About these data: all values are estimated by a machine-learned model of the named method and are neither calculated nor measured. Some random noise has been added.

At the ML-estimated HSE06 level, the pairing energy (neutral defects, energy cost of separating the pair) for a substitutional sodium atom complexed with a substitutional palladium atom in silicon-I is 1.7 eV.
ML-estimated HSE06 binding energy (positive if they attract) (between neutral defects) for the Au-Mo pair (Au_i–Mo_Hf) in monoclinic HfO2 (P21/c): about 0.5 eV.
Using ML-estimated HSE06, we find that the E<sub>b</sub> (positive means attraction) for neutral defects for the complex formed by a Li-for-Zn substitution and an interstitial Cr atom (Li<sub>Zn</sub>–Cr<sub>i</sub>) in ZnTe is 2.53 eV.
ML-estimated r²SCAN predicts the segregation energy (dopant energy at the best interface site minus that inside the semiconductor) for interstitial B at the interface of Si(001) with an overlayer of TaC (remark: an idealized interface) to be -3.23 eV.
Within ML-estimated r²SCAN, the impurity-modified work of separation for YB6(111) (calcium hexaboride structure) covered first with Ti at an areal density of 6.9 nm^-2 and then with Ag(111) (remark: not checked against measurements) comes to about 2.1 J m-2.
When Pd on In's site next to interstitial Au in CuAu-I ordered InGaAs2 (P-4m2, an ordered alloy) is treated with ML-estimated HSE06, the complex binding energy (neutral pair from neutral constituents, positive = bound) is about 0.66 eV.
In the ML-estimated r²SCAN description of an extra Zn atom between lattice sites at the TiSi/Ge(110) interface (remark: an idealized interface), the interfacial segregation energy (energy at the preferred interface site, taking the semiconductor interior as zero) is about -2.8 eV.
The table lists the ML-estimated HSE06 binding energy (positive if they attract) (between neutral defects) for a defect pair of a substitutional zinc dopant and a substitutional manganese dopant (ZnGe–MnGe) in diamond-cubic germanium as 0.0 eV.
Property: E$_{bind}$ for neutral defects (energy released on pairing); system: a Na atom occupying a Sc lattice site neighboring interstitial B in cubic scandium oxide (Ia3̄); ML-estimated HSE06 value: 6.9 eV.
